Surrogate-model predictions

Within estimated r2SCAN, the +2 state of vacancy-assisted Si on O sites (with V_O) in Al2O3 (space group R-3c) (corundum) is found to have a hopping barrier for long-range diffusion of 2.74 eV. Within estimated r2SCAN, interstitial Co in the +2 charge state in zinc-blende ZnS is found to have a migration barrier of 0.5 eV. Within ML-estimated r2SCAN, Hf migration by the interstitial mechanism in YOF (space group R-3m) (rhombohedral, charge +4) is found to have a migration barrier of 2.4 eV. Ta on interstitial sites [+3] in ZnSe (zinc-blende) was studied in estimated r2SCAN, where its energy barrier for diffusion (excluding formation) equals 1.35 eV. Interstitial Ba atoms in charge state +2 in Hf0.5Zr0.5O2 in hafnia's polar orthorhombic form, with Hf and Zr in alternate (001) planes was studied in ML-predicted HSE06, where its energy barrier for diffusion (excluding formation) equals 1.87 eV. Within ML-predicted r2SCAN, interstitial Ge with charge 0 in LaAlO3 (space group R-3c) (rhombohedral) is found to have a migration energy of 1.12 eV. Within ML-estimated r2SCAN, the interstitial Mn atom [+1] in GaP (space group F-43m) (zinc-blende) is found to have an energy barrier for diffusion (excluding formation) of 0.59 eV. Co interstitial in charge state +2 in ZrO2 (space group P42/nmc) (tetragonal) was studied in ML-r2SCAN, where its long-range migration barrier equals 2.27 eV.